Calculated results with some random noise added

When zinc hopping between interstitial positions in GaAs [F-43m] (zinc-blende, neutral charge state) is calculated with approximate DFT-r2SCAN, the E_m (3D) is 1.04 eV.

We ran approximate DFT-r2SCAN on fluorine hopping between interstitial positions in BN [P6_3/mmc] (hexagonal, 1- charge state) and found that its migration energy for two-dimensional diffusion in the (0 0 1) plane is 0.18 eV.